# Approximate values from a learned model for known or invented materials

When Y12TlInHg3Rh6 (#8) is calculated with ML-r2SCAN, the modulus of rigidity (G) is 28 GPa.